Estimated by a model fitted to DFT

crystal & space group & system & functional & remark & result \\
\hline
alpha-quartz SiO2 & P3221 & hafnium–scandium complex (Hf_Si–Sc_Si) & ML-HSE06 & - & binding energy (positive if they attract) (between neutral defects) 0.34 eV \\
diamond (C) & - & phosphorus–zinc complex (P_C–Zn_C) & ML-HSE06 & shallow levels aren't counted & transition level below conduction band (+1/0) 3.73 eV \\
zinc-blende GaP & F-43m & zinc–zirconium complex (Zn_Ga–Zr_Ga) & ML-HSE06 & - & binding energy (positive if they attract) (Zn_Ga(-1) + Zr_Ga(+1) → Zn_Ga–Zr_Ga(0)) 0.43 eV \\
wurtzite ZnO & P63mc & defect pair of a boron-for-zinc substitution and a sulfur-for-oxygen substitution & ML-HSE06 & - & binding energy (positive if they attract) (Fermi level at the conduction band's bottom) 0.39 eV \\
Si2N2O & Cmc21 & cadmium–rhenium complex (Cd_Si–Re_Si) & ML-HSE06 & shallow levels aren't counted & transition level above valence band (-2/-3) 5.97 eV \\
InGaZnO4 & P2/m & lithium–tungsten complex (Li_Ga–W_Ga), modeled as an ordered alloy & surrogate HSE06 & - & binding energy (positive if they attract) (Li_Ga(-1) + W_Ga(+3) → Li_Ga–W_Ga(+2)) 1.56 eV \\
ZrSiO4 & I41/amd & Mg on Zr's site next to Na on Si's site & ML-estimated HSE06 & shallow levels aren't counted & transition level above valence band (-1/-2) 1.87 eV \\
rhombohedral LaAlO3 & - & sulfur–titanium complex (S_O–Ti_La) & surrogate HSE06 & - & binding energy (positive if they attract) (S_O(0) + Ti_La(-1) → S_O–Ti_La(-1)) 0.76 eV \\
alpha-Al2O3 & - & scandium–zinc complex (Sc_Al–Zn_Al) & ML-estimated HSE06 & - & binding energy (positive if they attract) (Fermi level at the conduction band's bottom) -0.13 eV \\
zinc-blende CdTe & - & silicon diffusing interstitially, q = +4 & ML-predicted r2SCAN & - & migration barrier 1.3 eV \\
β-Si3N4 & - & carbon diffusing interstitially, q = 0 & ML-estimated r2SCAN & - & migration barrier 1.11 eV \\
wurtzite GaN & P63mc & Br on N's site next to Sn on Ga's site & surrogate HSE06 & - & binding energy (positive if they attract) (between neutral defects) 0.17 eV \\
wurtzite BeO & - & nitrogen–tungsten complex (N_O–W_Be) & surrogate HSE06 & shallow levels aren't counted & transition level above valence band (+3/+2) 0.19 eV \\
beta-Ga2O3 & C2/m & nitrogen–chlorine complex (N_O–Cl_i) & surrogate HSE06 & - & binding energy (positive if they attract) (N_O(0) + Cl_i(+1) → N_O–Cl_i(+1)) 0.53 eV \\
3C-SiC & - & vacancy-mediated bismuth diffusion on the silicon sublattice, q = -2 & ML-estimated r2SCAN & - & migration barrier 3.68 eV \\
rutile SnO2 & - & bromine diffusing interstitially, q = -1 & ML-predicted r2SCAN & - & migration barrier 0.39 eV \\